| Formula | System | Method | Remark | Formation energy with Fermi level in mid gap [eV] |
|---|---|---|---|---|
| triclinic CaGe₂O₅ | Geᵢ defect, Δμ at the growth limit of lowest defect ΔHf | ML-r2SCAN with HSE06 band edges | further charges may be stable | 3.21 |